Approximate values from a learned model for known or invented materials (not calculations).

With ML-r²SCAN, we obtain for NaLi7I8 (Fm-3m) an elastic tensor component C44 of 12.1 GPa. With ML-r²SCAN, we obtain for YCuSiAs (P4/mmm) an elastic tensor component C44 of 61.4 GPa.